# Properties predicted by machine learning for possibly hypothetical materials (not first-principles results)

According to ML-r2SCAN+rVV10, tetragonal BaZnSnSe4 (I-4, no. 82) has an estimated VBM–CBM gap of 1.99 eV.